Machine-learning estimates, not calculations

## Sr(001) bonded to MgWO4(010) (wolframite type)
estimated r2SCAN+rVV10 results
remark: this method failed a lab check: a work of adhesion's change between two substrates
W_sep: 0.88 J m-2

## Zn(0001) bonded to MoB(112) (α-MoB type)
estimated r2SCAN+rVV10 results
remark: this method has passed no lab check, and failed one on pairs that react
W_sep: 2.42 J m-2

## Ce(001) bonded to NaTaO3(010) (orthorhombic perovskite type)
estimated r2SCAN+rVV10 results
remark: this method failed a lab check: a work of adhesion's change between two substrates
W_sep: 1.13 J m-2

## P21/m ZrS3(001) on I41/a CaMoO4(001)
estimated r2SCAN+rVV10 results
W_sep: 0.26 J m-2

## Cd(0001) bonded to Pd2Si(0001) (Fe2P type)
estimated r2SCAN+rVV10 results
remark: this method has passed no lab check, and failed one on pairs that react
W_sep: 2.07 J m-2

## YbIn(100)/K2Se(110) interface
estimated r2SCAN+rVV10 results
remark: this method failed a lab check: work of separation
W_sep: 0.82 J m-2

## CuAu(101)/Ag2MoO4(111) interface
estimated r2SCAN+rVV10 results
remark: this method failed a lab check: work of separation
W_sep: 1.1 J m-2

## cubic ZrO2(110)/LaOF(100) interface
estimated r2SCAN+rVV10 results
W_sep: 1.39 J m-2

## Ce(001) bonded to Ta-terminated TaN(10−12) (tungsten carbide structure)
estimated r2SCAN+rVV10 results
remark: this method has passed no lab check, and failed one on pairs that react
W_sep: 3.09 J m-2

## MgMoN2(10-12)/Sr2In2O5(100) interface
estimated r2SCAN+rVV10 results
W_sep: 2.05 J m-2

## Re(0001) bonded to Ti2N(110) (anti-rutile type)
estimated r2SCAN+rVV10 results
remark: this method has passed no lab check, and failed one on pairs that react
W_sep: 3.8 J m-2

## Ni3Sn4(001)/CaTi2O4(010) interface
estimated r2SCAN+rVV10 results
W_sep: 1.61 J m-2

## NdPt2(110)/Nb3Te(110) interface
estimated r2SCAN+rVV10 results
W_sep: 4.33 J m-2

## TmTl(100)/PbSe(100) interface
estimated r2SCAN+rVV10 results
remark: this method failed a lab check: work of separation
W_sep: 1.87 J m-2

## I41md NbAs(001) on Pm-3m Ni3Ge(100)
estimated r2SCAN+rVV10 results
W_sep: 5.11 J m-2

## Sr2NBr(0001)/RbLuS2(0001) interface
estimated r2SCAN+rVV10 results
W_sep: 0.26 J m-2

## Al(111) bonded to MoC(10−10) (tungsten carbide type)
estimated r2SCAN+rVV10 results
remark: this method has passed no lab check, and failed one on pairs that react
W_sep: 3.37 J m-2

## VTc(110)/GdAlO3(001) interface
estimated r2SCAN+rVV10 results
remark: this method failed a lab check: work of separation
W_sep: 2.39 J m-2

## TiAlN2(001) [rock salt (100)]/ScSi(010) interface
estimated r2SCAN+rVV10 results
W_sep: 1.7 J m-2

## P63/mmc TaS2(0001) on Pm-3m TlBr(100)
estimated r2SCAN+rVV10 results
remark: this method failed a lab check: work of separation
W_sep: 0.3 J m-2

## P6/mmm TaB2(10-11) on Fd-3m NdMg2(110)
estimated r2SCAN+rVV10 results
W_sep: 2.65 J m-2

## trigonal La2O3(0001)/CaS(100) interface
estimated r2SCAN+rVV10 results
W_sep: 0.73 J m-2

## Ar(100)/Sr2In2O5(100) interface
estimated r2SCAN+rVV10 results
W_sep: 0.14 J m-2

## β-W(110)/BaSnF6(01-12) interface
estimated r2SCAN+rVV10 results
remark: this method failed a lab check: work of separation
W_sep: 2.43 J m-2